# Approximate values from a learned model for possibly hypothetical materials (not calculations)

ML-HSE06 + spin-orbit coupling run on junction between SiGe (46.875% Ge) and SiGe (53.125% Ge), strained to Ge (110) (remark: this method failed a lab check) finished: conduction band step from the first layer to the second layer = 0.03 eV
ML-r²SCAN0 run on BaSrCe2O6 [Pmc21] finished: high-frequency dielectric constant ε∞ = 4.07
an ML model of the study of a defect (r²SCAN+rVV10, against HSE06's band edges, with one trapped carrier's self-interaction removed) run on monoclinic In2 Se5 [C2/m], Sn dopant on an In site (remark: further charges may be stable) finished: ΔEf of the defect at midgap under optimal growth conditions for its formation = 0.33 eV
ML-r²SCAN run on AlZn4Ni18Rh [I-4c2] finished: bulk modulus = 199 GPa
ML-r²SCAN run on tetragonal Ga1 N1 Sc2 Y1(001) surface [P4/mmm] finished: electron work function = 2.82 eV
ML-r²SCAN+rVV10 run on amorphous In78Sn14Co8 oxide (remark: a learned potential made the glass) finished: density = 6.78 g/cc
ML-r²SCAN with HSE06's shift run on amorphous As7Te70Se23 (remark: a learned potential made the glass; this method failed a lab check) finished: predicted E_Tauc = 0.60 eV
ML-PBEsol run on monoclinic B1 Ce6 N3(100) surface [P21/m] finished: electron work function = 2.83 eV
ML-r²SCAN run on HgSc2S4 [I-4] finished: high-frequency dielectric constant ε∞ = 6.15
ML-r²SCAN run on La3Y7Cd4 [Immm] finished: electron-phonon resistivity at 300 K = 156 μΩ-cm
ML-r²SCAN run on C9H13Ga [P-1] finished: κL (avg., isotopically pure, 300 K, r2SCAN-BTE) = 1.34 W/(m·K)
ML-r²SCAN run on orthorhombic Bi2 In1 O7 Ta1(010) surface [Imma] finished: ionization potential = 5.54 eV
ML-r²SCAN+rVV10 run on orthorhombic C10H12NaF4N2NbO3 [Cmme] finished: hole effective mass mh* = 5.4 m₀
ML-r²SCAN+rVV10 with HSE06 band edges run on cubic Mg7 Sb2 Sn2 [Fd-3m], missing Sn atom, in the growth limit that most favours this defect (remark: further charges may be stable) finished: formation energy for EF in the middle of the band gap = 1.68 eV
ML-r²SCAN+rVV10 run on hexagonal Be [P63/mmc], dilute La impurity finished: impurity solution energy relative to its pure element = 4.62 eV
ML-r²SCAN run on monoclinic C16H17NO2S [C2/m] finished: hole effective mass mh* = 9.6 m₀